Compound & Symmetry & Theory & Remark & Result \\
\hline
monoclinic Al1 Ge7(001) slab & C2/m & ML-r²SCAN & - & surface energy per unit area 1.0 J m-2 \\
BiOCl monolayer on a TaC (100) electrode & - & ML-r²SCAN+rVV10 with HSE06 band edges & this method failed a lab check & Schottky barrier to the conduction band -0.5 eV \\